# Estimates from a network trained on simulations for real and hypothetical materials (not first-principles results)

ML-r2SCAN+rVV10 run on RbZnH (P21/m) finished: mean electron effective mass = 0.45 m_e
ML-r2SCAN+rVV10 with HSE06 band edges run on As(011̄2)/single-layer Sb₂Te₃ junction (remark: this method failed a lab check) finished: electron barrier = -0.04 eV
ML-r2SCAN+U run on CrSbO₄ (#109), (100)-oriented surface, from the bulk band edges finished: ionization energy = 7.25 eV
ML-r2SCAN meta-GGA run on Fe2AuAg (R-3m) finished: formation energy = 0.13 eV/atom